Estimates for ideal, clean interfaces

At the surrogate r2SCAN+rVV10 level, the MgAl<sub>2</sub>O<sub>4</sub> (110)/LiBr (110) interface shows a work of separation of 0.9 J/m². At the surrogate r2SCAN+rVV10 level, the HfW<sub>2</sub> (110)/SrO (100) interface (remark: this method failed a lab check: work of separation) shows a work of separation of 1.9 J/m². According to surrogate r2SCAN+rVV10, the ScVO<sub>4</sub> (100)/TbAsO<sub>4</sub> (100) interface has a work of separation of 1.7 J/m². At the surrogate r2SCAN+rVV10 level, the Ta (110)/SrZn<sub>2</sub>P<sub>2</sub> (0001) interface (remark: this method failed a lab check: work of separation) shows a work of separation of 2.5 J/m². According to surrogate r2SCAN+rVV10, the YCrO<sub>3</sub> (110)/RhF<sub>3</sub> (01-12) interface has a work of separation of 2 J/m². According to surrogate r2SCAN+rVV10, the WC (10-10)/LiI (100) interface (remark: this method failed a lab check: work of separation) has a work of separation of 0.4 J/m². At the surrogate r2SCAN+rVV10 level, the Ti<sub>8</sub>C<sub>5</sub> (01-12)/Ti<sub>3</sub>InN (100) interface shows a work of separation of 4.7 J/m². According to surrogate r2SCAN+rVV10, the FeNi<sub>3</sub> (100)/BiSe<sub>2</sub> (100) interface (remark: this method failed a lab check: work of separation) has a work of separation of 2.7 J/m². At the surrogate r2SCAN+rVV10 level, P63/mmc Sr(10-10) on Imm2 Cu2GeTe3(101) shows a work of separation of 1.5 J/m². According to surrogate r2SCAN+rVV10, the Ta<sub>5</sub>B<sub>6</sub> (010)/HfGeO<sub>4</sub> (112) interface (remark: this method failed a lab check: work of separation) has a work of separation of 2.3 J/m². According to surrogate r2SCAN+rVV10, F-43m GaAs(110) on Fd-3m Si(100) has a work of separation of 1.8 J/m². According to surrogate r2SCAN+rVV10, the Hf<sub>2</sub>Si (101)/Ti<sub>3</sub>AlC<sub>2</sub> (0001) interface has a work of separation of 3.7 J/m². At the surrogate r2SCAN+rVV10 level, the VH<sub>2</sub> (111)/CaI<sub>2</sub> (0001) interface (remark: this method failed a lab check: work of separation) shows a work of separation of 0.2 J/m². According to surrogate r2SCAN+rVV10, Pnnm NiSb2(010) on R-3m NaTmS2(0001) (remark: this method failed a lab check: work of separation) has a work of separation of 0.4 J/m². According to surrogate r2SCAN+rVV10, the NiMnSb (110)/FeAl<sub>3</sub>Si<sub>2</sub> (001) interface has a work of separation of 2.4 J/m². According to surrogate r2SCAN+rVV10, the B<sub>6</sub>As (01-12)/GaS (0001) interface has a work of separation of 1 J/m². According to surrogate r2SCAN+rVV10, the Fe<sub>3</sub>Al (110)/HfTe<sub>2</sub> (0001) interface has a work of separation of 0.8 J/m². At the surrogate r2SCAN+rVV10 level, the Ni (110)/Cu<sub>2</sub>CdGeTe<sub>4</sub> (001) interface (remark: this method failed a lab check: work of separation) shows a work of separation of 1.9 J/m². According to surrogate r2SCAN+rVV10, Al (001) on Ca-terminated CaZrO<sub>3</sub> (010) (orthorhombic perovskite type) (remark: this method failed a lab check: a work of adhesion's change between two substrates) has a work of separation of 1.2 J/m². At the surrogate r2SCAN+rVV10 level, the Cr (100)/PbSe (100) interface (remark: this method failed a lab check: work of separation) shows a work of separation of 2.1 J/m². At the surrogate r2SCAN+rVV10 level, Tl(0001) on ReB2(10−10) (rhenium diboride structure) (remark: this method has passed no lab check, and failed one on pairs that react) shows a work of separation of 2.1 J/m². At the surrogate r2SCAN+rVV10 level, the NiAl (110)/Ba<sub>3</sub>V<sub>2</sub>O<sub>8</sub> (01-12) interface (remark: this method failed a lab check: work of separation) shows a work of separation of 0.7 J/m². According to surrogate r2SCAN+rVV10, Al (111) on N-terminated TaN (0001) (tungsten carbide structure) (remark: this method has passed no lab check, and failed one on pairs that react) has a work of separation of 4.3 J/m². According to surrogate r2SCAN+rVV10, Os (0001) on CaTiO<sub>3</sub> (001) (orthorhombic perovskite type) (remark: this method failed a lab check: a work of adhesion's change between two substrates) has a work of separation of 1.5 J/m². At the surrogate r2SCAN+rVV10 level, the NiAl (110)/Au<sub>2</sub>O<sub>3</sub> (110) interface (remark: this method failed a lab check: work of separation) shows a work of separation of 5.2 J/m². At the surrogate r2SCAN+rVV10 level, the NiSi (111)/Nd<sub>2</sub>O<sub>3</sub> (01-11) interface (remark: this method failed a lab check: work of separation) shows a work of separation of 1.5 J/m². According to surrogate r2SCAN+rVV10, P63/mmc TlInS2(0001) on Fd-3m Si(100) has a work of separation of 0.8 J/m². According to surrogate r2SCAN+rVV10, the Nb<sub>2</sub>B<sub>3</sub> (010)/MgF<sub>2</sub> (110) interface (remark: this method failed a lab check: work of separation) has a work of separation of 0.9 J/m². At the surrogate r2SCAN+rVV10 level, the Si (100)/AgBr (100) interface shows a work of separation of 1.2 J/m². According to surrogate r2SCAN+rVV10, the Ba<sub>2</sub>Bi<sub>2</sub>O<sub>5</sub> (100)/LaCuO<sub>2</sub> (01-12) interface has a work of separation of 0.8 J/m². At the surrogate r2SCAN+rVV10 level, the LaRh (111)/ThP (100) interface shows a work of separation of 1.8 J/m². According to surrogate r2SCAN+rVV10, the NiS (11-20)/RbNdSe<sub>2</sub> (0001) interface (remark: this method failed a lab check: work of separation) has a work of separation of 0.4 J/m².